Approximate values from a learned model for materials that may not exist

[ML-r2SCAN with hybrid band edges] GaN covered by a-B0.5Ti0.5O1.07N0.46 (remark: a learned potential made the glass; this method failed a lab check): electron barrier = 1.03 eV